Predictions of a model fitted to DFT for known or invented materials (not first-principles results).

* 1L Bi₂Se₃ contacted by CuZn(110): ML-r²SCAN+rVV10 with HSE06 band edges (remark: this method failed a lab check) barrier height ΦBn -0.8 eV
* amorphous SiO2/HfO2 with an oxide layer of 50% Ra and 50% Yb: ML-DFT-r2SCAN (remark: a learned potential made the glass; this method failed a lab check; the HfO2 is largely crystalline) Vt shift -0.77 V
* NiPd₂Cu (space group #139): ML-DFT-r2SCAN estimated band gap 0.0 eV
* (101̄) Sr(OH)Br surface (space group #12): ML-DFT-r2SCAN ionisation energy 6.6 eV